Surrogate-model predictions

compound & method & remark & work of separation (WoS) [J/m2] \\
\hline
cubic SnF$_3$ (110) covered by C15 YRh$_2$ (110) & ML-r2SCAN+rVV10 & this method failed a lab check: work of separation & 2.97 \\